Surrogate-model predictions

ML-estimated r2SCAN+rVV10 predicts that ScS(100) [Fm-3m] deposited on PtGe(011) [Pnma] has an ideal work of separation (W_sep) of 1.37 J/m2.
ML-estimated r2SCAN+rVV10 gives Ni3Si(100) [Pm-3m] deposited on NbGa3(001) [I4/mmm] an ideal work of separation (W_sep) of 4.36 J/m2.
ML-estimated r2SCAN+rVV10 predicts that Fm-3m LaN(100) on P4/nmm NdOCl(001) has an ideal work of separation (W_sep) of 0.44 J/m2.
ML-estimated r2SCAN+rVV10 gives Ga(001) [Cmce] deposited on WSi2(001) [I4/mmm] an ideal work of separation (W_sep) of 1.91 J/m2.
ML-estimated r2SCAN+rVV10 gives Re(10-10) [P6_3/mmc] deposited on Ni2B(110) [I4/mcm] an ideal work of separation (W_sep) of 4.88 J/m2.
ML-estimated r2SCAN+rVV10 predicts that Cr3C2(001) [Pnma] deposited on BaCO3(101) [Pnma] (remark: this method failed a lab check: work of separation) has an ideal work of separation (W_sep) of 0.85 J/m2.
ML-estimated r2SCAN+rVV10 predicts that Pd2Ge(10-10) [P-62m] deposited on Sr3SiO(001) [Pnma] (remark: this method failed a lab check: work of separation) has an ideal work of separation (W_sep) of 1.78 J/m2.
ML-estimated r2SCAN+rVV10 predicts that TaB2(10-11) [P6/mmm] deposited on PdCoO2(01-12) [R-3m] has an ideal work of separation (W_sep) of 2.18 J/m2.
ML-estimated r2SCAN+rVV10 gives Ba3MgNb2O9(11-20) [P-3m1] deposited on K3AuO(110) [Pm-3m] an ideal work of separation (W_sep) of 0.85 J/m2.
ML-estimated r2SCAN+rVV10 gives Pb(110) [Fm-3m] deposited on CrSi2(10-10) [P6_222] (remark: this method failed a lab check: work of separation) an ideal work of separation (W_sep) of 1.77 J/m2.
ML-estimated r2SCAN+rVV10 predicts that Fm-3m NaCl(110) on Pnma LaScO3(001) has an ideal work of separation (W_sep) of 1.04 J/m2.
ML-estimated r2SCAN+rVV10 gives Fm-3m Au(100) on Pa-3 PtAs2(110) (remark: this method failed a lab check: work of separation) an ideal work of separation (W_sep) of 1.97 J/m2.
ML-estimated r2SCAN+rVV10 predicts that W(100) [Pm-3n] deposited on TbHg(100) [Pm-3m] has an ideal work of separation (W_sep) of 4.09 J/m2.
ML-estimated r2SCAN+rVV10 gives NiSi(001) [Pnma] deposited on YZn(100) [Pm-3m] an ideal work of separation (W_sep) of 3.82 J/m2.
ML-estimated r2SCAN+rVV10 predicts that BaF2(111) [Fm-3m] deposited on GaP(111)A [F-43m] has an ideal work of separation (W_sep) of 0.63 J/m2.
ML-estimated r2SCAN+rVV10 gives PdSi(111) [Pnma] deposited on NbRu(110) [P4/mmm] an ideal work of separation (W_sep) of 4.24 J/m2.
ML-estimated r2SCAN+rVV10 predicts that Ti4O5(100) [I4/m] deposited on ZnSnF6(11-20) [R-3] (remark: this method failed a lab check: work of separation) has an ideal work of separation (W_sep) of 2.8 J/m2.
ML-estimated r2SCAN+rVV10 predicts that WB2(0001) [P6_3/mmc] deposited on Hf2Ge(112) [I4/mcm] has an ideal work of separation (W_sep) of 4.56 J/m2.
ML-estimated r2SCAN+rVV10 predicts that V(111) [Im-3m] deposited on MoP(0001) [P-6m2] has an ideal work of separation (W_sep) of 5.21 J/m2.
ML-estimated r2SCAN+rVV10 gives Pt(111) [Fm-3m] deposited on RbCl(100) [Fm-3m] (remark: this method failed a lab check: work of separation) an ideal work of separation (W_sep) of 0.53 J/m2.
ML-estimated r2SCAN+rVV10 predicts that PtSn2(111) [Fm-3m] deposited on VN(100) [Fm-3m] has an ideal work of separation (W_sep) of 0.91 J/m2.
ML-estimated r2SCAN+rVV10 gives KInTe2(100) [I4/mcm] deposited on Sb2Te2Se(0001) [R-3m] an ideal work of separation (W_sep) of 0.24 J/m2.
ML-estimated r2SCAN+rVV10 gives P-3m1 Ti2O(10-10) on Pmmn Ag3Sn(001) an ideal work of separation (W_sep) of 3.45 J/m2.
ML-estimated r2SCAN+rVV10 predicts that ZnSe2(110) [Pa-3] deposited on Cu2O(110) [Pn-3m] has an ideal work of separation (W_sep) of 1.18 J/m2.
ML-estimated r2SCAN+rVV10 gives PtCoO2(11-20) [R-3m] deposited on TiRe(100) [Pm-3m] an ideal work of separation (W_sep) of 4.23 J/m2.
ML-estimated r2SCAN+rVV10 gives Pb(001) on ScPO4(100) (zircon structure) (remark: this method failed a lab check: a work of adhesion's change between two substrates) a separation work of 0.37 J/m2.
ML-estimated r2SCAN+rVV10 predicts that LaCu2(10-11) [P6/mmm] deposited on YSe(100) [Fm-3m] has an ideal work of separation (W_sep) of 1.27 J/m2.
ML-estimated r2SCAN+rVV10 predicts that P4/mmm FeNi(100) on I-42d CdSnP2(101) (remark: this method failed a lab check: work of separation) has an ideal work of separation (W_sep) of 2.45 J/m2.
ML-estimated r2SCAN+rVV10 predicts that YSi2(001) [I4_1/amd] deposited on InGaP2(100) [P-4m2] [zincblende (110)] (remark: this method failed a lab check: work of separation) has an ideal work of separation (W_sep) of 1.02 J/m2.
ML-estimated r2SCAN+rVV10 gives CoSi(100) [P2_13] deposited on Mo3Si(100) [Pm-3n] an ideal work of separation (W_sep) of 3.79 J/m2.
ML-estimated r2SCAN+rVV10 gives Rb2CaH4(001) [I4/mmm] deposited on Li2AgSb(110) [F-43m] an ideal work of separation (W_sep) of 0.52 J/m2.
ML-estimated r2SCAN+rVV10 gives Fe(110) on an Al2O3(100) (β-gallia structure) substrate (remark: this method failed a lab check: a work of adhesion's change between two substrates) a separation work of 1.01 J/m2.